Estimated by a model fitted to DFT

surrogate r2SCAN+rVV10 run on Cu (111) (Fm-3m) on top of HfH2 (101) (I4/mmm) finished: work of interfacial separation = 2.6 J/m²
surrogate r2SCAN+rVV10 run on ZrS2 (0001) (P-3m1) on top of Ag2SiS3 (10-1) (P2_1/c) finished: work of interfacial separation = 0.2 J/m²